- In6Zr5 (#71): ML-DFT (r2SCAN) plasma frequency 2.60 eV
- ZnAu2Bi3 (#123): ML-DFT (r2SCAN) plasma frequency 6.73 eV